Approximate values: calculated results with some random noise added.

Note on Ca hopping between interstitial positions in Ge (Fd-3m, diamond-cubic, q=+2): migration barrier in all three dimensions with approximate HSE06 is about 1.19 eV.
In approximate r2SCAN (VASP, unrelaxed, k points: 4, spin orbit: False), the E$_{seg}$ relative to the bulk associated with the tin impurity occupying silicon site 1 in plane 3, surrounded by 4 Si, at an amorphous Ti$_{0.50}$Si$_{0.50}$ contact on silicon (sample 7) is -0.03 eV.
The approximate HSE06 data give the (3+/0) transition level above the valence band for a nearest-neighbor $\mathrm{v_{O}}$–$\mathrm{Nb_{Ti}}$ pair in rutile TiO$_{2}$ (remark: sensitive to the host's soft mode; Nb_Ti–v_O(+3) may not be converged) as 2.91 eV.
The migration barrier in all three dimensions for In hopping between interstitial positions in CdTe (F-43m, zinc-blende, q=+3) (remark: In r2SCAN a form with the displaced host atom further from the guest, or the host further rearranged, lies up to 0.6 eV below the lowest compact form), according to approximate HSE06, is 1.26 eV.
For AlAs0.375Sb0.625/Al0.1875Ga0.8125As0.75Sb0.25 on InP(001), the valence band step from Al$_{0.1875}$Ga$_{0.8125}$As$_{0.75}$Sb$_{0.25}$ to AlAs$_{0.375}$Sb$_{0.625}$ expected from approximate HSE06+SOC is -0.1 eV.
The short answer is that the approximate r²SCAN partitioning energy (bulk Si$_{0.75}$Ge$_{0.25}$ minus bulk Si) for Mg in place of Ge or Si at the interface of Si0.75Ge0.25 on Si(001) (1.69×10¹⁴ per cm²) (remark: the alloy is an ordered stand-in) is about -0.30 eV.
The short answer is that the approximate r²SCAN pairing energy (energy released on pairing) for ($\mathrm{In_{Ga}}$–$\mathrm{Li_{Ga}}$)$^{1-}$ formed from $\mathrm{In_{Ga}}^{0}$ + $\mathrm{Li_{Ga}}^{1-}$ for a nearest-neighbor $\mathrm{Li_{Ga}}$–$\mathrm{In_{Ga}}$ pair in alpha-GaN is -0.01 eV.
The pairing energy (energy released on pairing) for ($\mathrm{C_{N}}$–$\mathrm{O_{N}}$)$^{0}$ formed from $\mathrm{C_{N}}^{1-}$ + $\mathrm{O_{N}}^{1+}$ for a nearest-neighbor $\mathrm{O_{N}}$–$\mathrm{C_{N}}$ pair in Si$_{2}$N$_{2}$O (Cmc2$_{1}$) (remark: C_N–O_N(0) has rearranged away from the named sites), according to approximate PBE0, is about 1.00 eV.
